Machine-learning estimates, not calculations

We ran estimated r²SCAN+rVV10 on the AgMg (110)/Al-ended AlB2 (0001) interface (remark: this method has passed no lab check, and failed one on pairs that react) and found that its work of separation is 1.9 J/m². We ran estimated r²SCAN+rVV10 on a film of β-BaO2H2 (001) on chalcopyrite-type CuPN2 (100) and found that its work of separation is 1.2 J/m².